monoclinic intermetallic FeHf6Al3 (P2_1/m, monoclinic) / ML-r2SCAN meta-GGA / compression modulus 117 GPa
rhombohedral SrCaLaNi6Pt3 (R-3m, rhombohedral) / ML-r2SCAN meta-GGA / electron-phonon resistivity at 300 K 35.4 μΩ-cm